# Values estimated by a neural network for possibly hypothetical materials

We ran ML-r²SCAN with HSE06's shift on amorphous W76Ge11Zr8Al5 oxide (remark: a learned potential made the glass; this method failed a lab check) and found that its estimated optical band gap (Tauc) is 4.11 eV.

When v(N) in YScN2 (space group Pmc21, No. 26) (in the growth that favours it most) is calculated with ML-r²SCAN with HSE06 band edges (remark: further charges may be stable), the ΔHf (EF = E_VBM + Eg/2) is -0.50 eV.

We ran ML-HSE06 + SOC on the Ge0.46875Si0.53125–Ge0.03125Si0.96875 heterointerface on a (001) Si substrate (remark: this method failed a lab check) and found that its valence band step from Si0.96875Ge0.03125 to Si0.53125Ge0.46875 is 0.46 eV.

When UCs2O4 (space group I4/mmm, No. 139) is calculated with ML-DFT-r2SCAN, the electronic part of the relative permittivity (εel) is 3.74.

When Zn2CdMg2Te5 (space group C2, No. 5) is calculated with ML-DFT-r2SCAN, the electronic contribution to the dielectric constant from r2SCAN is 6.43.

We ran ML-r²SCAN+rVV10 on Fd-3m LiZn(100) on P42/mnm SnO2(101), fit 2 (remark: this method failed a lab check) and found that its separation work is 2.54 J/m².

We ran ML-DFT-r2SCAN on In10Cd3KN3 (space group P21/m, No. 11) and found that its resistivity ρ at 300 K is 42.2 uOhm cm.

When Ba4As2O (space group Cmce) is calculated with ML-r²SCAN+rVV10, the hole effective mass mh* is 0.70 m₀.

When 2L-WSeO is calculated with ML-r²SCAN+rVV10 (remark: this method failed a lab check), the interfacial work of separation is 0.341 J/m².

When AlS (space group R3m) is calculated with ML-DFT-r2SCAN, the formation energy per atom is -0.99 eV/atom.

When Pnma BaCl2(001) on I4/mcm SrS2(100), fit 2 is calculated with ML-r²SCAN+rVV10 with HSE06 band edges, the valence band step from SrS2 to BaCl2 is -3.30 eV.

When amorphous Si22.4La10Zr6.2O39.9N21.5 is calculated with ML-r²SCAN+rVV10 (remark: a learned potential made the glass), the mass per unit volume is 4.35 g/cm^3.